Surrogate-model predictions for materials that may not exist.

Crystal  Theory  Remark  Density [g/cm³]
amorphous Mg22.8Ga13.5Pb10.3O53.4  ML-r2SCAN+rVV10  a learned potential made the glass  5.34
amorphous La20.6Ti9.2Si7O63.2  ML-r2SCAN+rVV10  a learned potential made the glass  5.19
amorphous hafnium-tellurium-selenium (27 at.% Hf, 19 at.% Te and 54 at.% Se)  ML-r2SCAN+rVV10  a learned potential made the glass  7.07
amorphous Hf14.3Zr12Ge7O66.7  ML-r2SCAN+rVV10  a learned potential made the glass  6.94
amorphous Ta11.9Hf10.9Al10.2O66.9  ML-r2SCAN+rVV10  a learned potential made the glass  7.28
amorphous Si96B4 oxynitride with 20% N  ML-r2SCAN+rVV10  a learned potential made the glass  2.37
amorphous Te25Ge14Se61  ML-r2SCAN+rVV10  a learned potential made the glass  4.65
amorphous Si59Na24B17 oxide  ML-r2SCAN+rVV10  a learned potential made the glass  2.23